Surrogate-model predictions

Within estimated HSE06, a complex of chromium at an interstitial site and strontium replacing hafnium (Cr_{i}–Sr_{Hf}) in polar orthorhombic HfO2 (Pca21) is found to have a binding energy (positive if they attract) (Fermi level at mid-gap) of 1.18 eV.